Values estimated by a neural network for possibly hypothetical materials

We ran ML-r2SCAN+rVV10 on tetragonal AlCu₂Pt₈Pb (P-4m2) and found that its ΔH_f is -0.31 eV per atom. When Ta₂O₅-SiO₂-HfO₂ glass (molar ratio 61.3:33.9:4.8) is calculated with ML-r2SCAN meta-GGA (remark: a learned potential made the glass), the static k value is 14.0.